the In0.1875Ga0.8125As0.6875Sb0.3125–Ge heterointerface, pseudomorphic on InP(001) was studied in ML-HSE06 + SOC (remark: this method failed a lab check), where its valence band discontinuity ΔE_v (positive if higher in In0.1875Ga0.8125As0.6875Sb0.3125) equals -0.35 eV.